Rough figures, taken from calculations and perturbed at random

compound & symmetry & case & functional & transition level for +1/0 relative to the VBM [eV] \\
\hline
monoclinic HfO2 & P21/c & F on O's site next to Lu on Hf's site & approximate HSE06 & 0.23 \\